# Machine-learning estimates for known or invented materials (not simulated directly)

a-Y0.58Si0.36Al0.06OxNy (N/(N+O) = 0.36) / an ML model of a learned potential / density: 4.37 g/cm³
amorphous Ti43Si24Mg21La12 oxide / an ML model of a learned potential / density: 3.95 g/cm³
amorphous Si66Ta34 oxynitride with 33% N / an ML model of a learned potential / density: 4.45 g/cm³
a-Ga0.52Si0.33Sc0.08Hf0.07OxNy (N/(N+O) = 0.4) / an ML model of a learned potential / density: 4.14 g/cm³
amorphous Se52Y48 oxide / an ML model of a learned potential / density: 4.36 g/cm³
a-As9S52Sb18Se21 / an ML model of a learned potential / density: 3.72 g/cm³
amorphous Al2O3/Y2O3-doped TeO2 (10.9 mol% Al2O3 and 4 mol% Y2O3) / an ML model of a learned potential / density: 4.45 g/cm³
a-SiO2-Al2O3-Sc2O3-TiO2 (12.6 mol% Al2O3, 12 mol% TiO2 and 7.2 mol% Sc2O3, balance SiO2) / an ML model of a learned potential / density: 2.50 g/cm³